Estimates from a network trained on simulations for materials that may not exist (not simulated directly)

crystal, method, remark, electron barrier from the first layer into the second [eV]
LaScO3/BiAl0.5Lu0.5O3 on a (001) CaHfO3 substrate, an ML model of a dielectric-dependent hybrid+SOC, this method failed a lab check, -2.17
KTa0.75Nb0.25O3/SrHfO3 on a (001) PrScO3 substrate, an ML model of a dielectric-dependent hybrid+SOC, this method failed a lab check, 2.60
LaGa0.75Sc0.25O3/LaAlO3 on a (001) PbHf0.5Ge0.5O3 substrate, an ML model of a dielectric-dependent hybrid+SOC, this method failed a lab check, -0.94
CaZr0.25Sn0.75O3/K0.5Ag0.5Nb0.75Sb0.25O3 on a (001) SrTiO3 substrate, an ML model of a dielectric-dependent hybrid+SOC, this method failed a lab check, -2.19
β-Al0.75In0.25GaO3/β-Al1.25In0.5Ga0.25O3 on a (001) β-Al0.75Ga1.25O3 substrate, an ML model of a dielectric-dependent hybrid+SOC, this method failed a lab check, -0.03
Y0.5Bi0.5InO3/Ca0.5Pb0.5SnO3 on a (001) SrTiO3 substrate, an ML model of a dielectric-dependent hybrid+SOC, this method failed a lab check, -0.92
β-AlIn0.5Ga0.5O3/β-(Al0.75In0.25)2O3 on a (−201) β-AlGaO3 substrate, an ML model of a dielectric-dependent hybrid+SOC, this method failed a lab check, 0.74
β-(Al0.75Ga0.25)2O3/β-(Al0.625Ga0.375)2O3 on a (010) β-Ga2O3 substrate, an ML model of a dielectric-dependent hybrid+SOC, this method failed a lab check, -0.17
SrSn0.25Ti0.75O3/PbZrO3 on LaAl0.5Ga0.5O3(001), an ML model of a dielectric-dependent hybrid+SOC, this method failed a lab check, 0.43
β-Al0.75In0.25GaO3/β-(Al0.625Ga0.375)2O3 on a (010) β-Al0.75Ga1.25O3 substrate, an ML model of a dielectric-dependent hybrid+SOC, this method failed a lab check, 0.87
K0.5Na0.5TaO3/Ba0.5Ca0.5TiO3 on a (001) NdScO3 substrate, an ML model of a dielectric-dependent hybrid+SOC, this method failed a lab check, -0.23
LaScO3/BaTiO3 on a (001) PbSnO3 substrate, an ML model of a dielectric-dependent hybrid+SOC, this method failed a lab check, -2.77